These calculated values have been blurred a little, so none is exact.

We report the approximate r2SCAN+rVV10 with HSE06 band edges valence offset (film less substrate) for the PtP₂ (100)/Ge (100) heterointerface as -1.04 eV.
With approximate HSE06, the binding energy (positive if they attract) (between neutral defects) for B on N's site next to a vacancy of N in h-BN (P63/mmc) is about 1.81 eV.
The approximate r2SCAN value of the migration barrier (within the (0 0 1) plane) for Sn migration by the interstitial mechanism in La2O3 (P-3m1, hexagonal, charge +4) is 1.68 eV.
Estimated transition level above valence band (0/-2) for the C-Mg pair (C_B–Mg_B) in hexagonal boron nitride (remark: C_B–Mg_B(-2) has rearranged away from the named sites) (approximate r2SCAN): about 4.6 eV.
The segregation energy per defect obtained with approximate LDA (VASP, on a learned potential's structure) for a (20-21) boundary between ruthenium grains with interstitial oxygen impurities in cavities 1 and 3 is -1.70 eV.
Here the transition level below conduction band (-2/-3) for the vacancy-F pair (V_Ca–Fᵢ) in fluorite calcium difluoride (remark: v_Ca–F_i(-3) may not be converged) is given by approximate HSE06 as 6.45 eV.
With exchange and correlation described by approximate r2SCAN, the segregation energy per defect for a (10-15) GB in Ru with interstitial O at site 2 and with C and S substituting for Ru at the expanded and compressed sites, respectively is about -1.34 eV.
The short answer is that the approximate HSE06 metastable transition level below conduction band (-1/-2) for the Si-H pair (Si_Hf–Hᵢ) in zircon-type hafnium(IV) silicate is about 0.20 eV.
At the approximate r2SCAN+rVV10 level, the unrelaxed work of separation for TaS₂/ML WSi₂N₄ is 0.13 J/m².
The value we adopt for the approximate r2SCAN segregation energy at the deepest site of Se in Mo at 750 K is about -1.98 eV.
